// Hf5Te8: ML-estimated compression modulus is 57 GPa

We note that Mg3GaSb3 has an ML-estimated bulk modulus of 38.8 GPa.